Crystal; Functional; Remark; W_sep [J/m^2]
cubic Sc3InN (110)/monoclinic Cu2GeS3 (010) interface; ML-r2SCAN+rVV10; this method failed a lab check; 2.51
cubic NiAl (111)/cubic BaS (100) interface; ML-r2SCAN+rVV10; this method failed a lab check; 1.25
P21/m ZrS3(001) on Fm-3m PbF2(111); ML-r2SCAN+rVV10; this method failed a lab check; 0.31
cubic ScPtSb (110)/hexagonal Ru (10-10) interface; ML-r2SCAN+rVV10; this method failed a lab check; 3.44
hexagonal C (0001)/hexagonal CdS (11-20) interface; ML-r2SCAN+rVV10; this method failed a lab check; 0.26
Pm-3m SmRh(100) on P63/mmc Ru(0001), fit 3; ML-r2SCAN+rVV10; this method failed a lab check; 4.18
hexagonal Zr (10-11)/monoclinic ZrO2 (110) interface; ML-r2SCAN+rVV10; this method failed a lab check; 2.31
cubic KBr (100)/post-perovskite CaPtO3 (001) interface; ML-r2SCAN+rVV10; this method failed a lab check; 0.62
cubic TiN (100)/cubic Cu3TaSe4 (100) interface; ML-r2SCAN+rVV10; this method failed a lab check; 0.97
orthorhombic Zn2SnO4 (010) [spinel (110)]/cubic RbH (100) interface; ML-r2SCAN+rVV10; this method failed a lab check; 1.41
tetragonal NbRu (111)/cubic Si (111) interface; ML-r2SCAN+rVV10; this method failed a lab check; 4.13
orthorhombic ZnSb (100)/monoclinic AlGa3N4 (010) [wurtzite (11-20)] interface; ML-r2SCAN+rVV10; this method failed a lab check; 0.95